Surrogate-model predictions for possibly hypothetical materials

[ML-r2SCAN+rVV10 with HSE06 band edges] CaZrO3 (001) (Pnma)/MoSe2 (0001) (P63/mmc) interface: valence band offset Ev(CaZrO3) − Ev(MoSe2) = -1.76 eV
[ML-r2SCAN with HSE06 band edges] C7H11N3O5 in P21, N vacancy (remark: further charges may be stable): trap level Et − Ev (+1/0) = 1.50 eV
[ML-optB86b-vdW] Ge7IrF32 in R3: predicted E_gap = 0.54 eV
[ML-r2SCAN+rVV10] Fm-3m Ni(110) on I4/mmm RbAgO(110) (remark: this method failed a lab check): ideal work of separation (W_sep) = 1.40 J/m²
[ML-HSE06 + SOC] InSb0.1875As0.8125/InSb0.0625As0.9375 interface on GaSb(001) (remark: this method failed a lab check): conduction band offset Ec(InAs0.9375Sb0.0625) − Ec(InAs0.8125Sb0.1875) = -0.04 eV
[an ML model of the study of adsorption in HSE06+D4 (starting from r2SCAN's structures)] Y2Pd4Ga3Al in P-4m2, (001) surface: HSE06+D4 adsorption energy of fluorine = -2.45 eV
[ML-r2SCAN+rVV10 with HSE06 band edges] BaF2 (111) (Fm-3m)/AgInSe2 (103) (I-42d) interface: valence band offset Ev(BaF2) − Ev(AgInSe2) = -4.05 eV
[ML-r²SCAN] SrIr3P (1 1 2) in P4/nmm, No. 129: surface energy γ = 1.40 J/m²
[ML-r2SCAN+rVV10] ZrTi5O3 (0001) in P3m1, No. 156: work function φ = 4.45 eV
[ML-r2SCAN+rVV10] B-terminated W2B (001)/Pd (001) interface (remark: this method failed a lab check): separation work = 4.43 J/m²
[ML-r2SCAN with HSE06's shift] AgSbSe glass (atomic ratio Ag:Sb:Se = 4:21:75) (remark: a learned potential made the glass; this method failed a lab check): predicted optical band gap (Tauc) = 1.10 eV
[ML-r²SCAN] Ba31NbC48 in Cm, No. 8: G-modulus = 19.0 GPa
[ML-r2SCAN on a learned potential's paths] Mg5(PO4)3F in P63/m, No. 176, Mg vacancy migration, ion charge: 2, path: the easiest: Em = 1.37 eV
[ML-r2SCAN+rVV10] TiO2 (112) (I41/amd) on top of SiO2 (10-10) (P3221) (remark: this method failed a lab check): ideal work of separation (W_sep) = 3.03 J/m²
[ML-r2SCAN with hybrid band edges] amorphous Nb2Ti2O9 on GaN (remark: a learned potential made the glass; this method failed a lab check): conduction band offset Ec(Nb2Ti2O9) − Ec(GaN) = 0.71 eV
[ML-r²SCAN] GaSiCN in P3m1, No. 156: r2SCAN electronic dielectric constant = 5.82